PF5 (P63/mmc) by ML-r²SCAN+rVV10 => phonon free energy at 298 K 41 meV atom⁻¹
Sr2H3F (Pmc21, no. 26) by ML-DFT (r2SCAN) => phonon free energy at 298 K 59 meV atom⁻¹
Sr2LaInTe4 (P2/m, no. 10) by ML-r²SCAN+rVV10 => phonon free energy at 298 K -71 meV atom⁻¹
Li2N2 (Immm, no. 71) by ML-DFT (r2SCAN) => phonon free energy at 298 K 69 meV atom⁻¹
La2MgWO6 (P21/c, no. 14) by ML-r²SCAN+U => phonon free energy at 298 K 27 meV atom⁻¹
potassium lanthanum sulfide (R-3m, no. 166) by ML-DFT (r2SCAN) => phonon free energy at 298 K -27 meV atom⁻¹
BiCo2ScO6 (R3) by ML-r²SCAN+U => phonon free energy at 298 K 42 meV atom⁻¹
Ca6Hf5Mn4Se20 (Pmm2, no. 25) by ML-DFT (r2SCAN) => phonon free energy at 298 K -38 meV atom⁻¹
AgMn(CO3)2 (P-1) by ML-DFT (r2SCAN) => phonon free energy at 298 K 73 meV atom⁻¹
KAg3S2 (Fd-3m, no. 227) by ML-DFT (r2SCAN) => phonon free energy at 298 K -61 meV atom⁻¹
Na3GaRh2O6 (C2/m, no. 12) by ML-DFT (r2SCAN) => phonon free energy at 298 K 41 meV atom⁻¹
YMnGe3 (Cmmm) by ML-DFT (r2SCAN) => phonon free energy at 298 K -27 meV atom⁻¹
LiYP2O7 (Cm, no. 8) by ML-DFT (r2SCAN) => phonon free energy at 298 K 69 meV atom⁻¹
Dy8Mo3WO24 (C2/c) by ML-DFT (r2SCAN) => phonon free energy at 298 K 36 meV atom⁻¹
CaSc2PtO6 (P21/c, no. 14) by ML-DFT (r2SCAN) => phonon free energy at 298 K 44 meV atom⁻¹
Tl2SCl6 (Fm-3m) by ML-r²SCAN+rVV10 => phonon free energy at 298 K -52 meV atom⁻¹